Neural-network predictions (not calculations)

crystal  symmetry  functional  rms Fermi velocity [×10⁵ m/s]
tetragonal La2NiAu2  P4/mbm  ML-DFT (r2SCAN)  4.1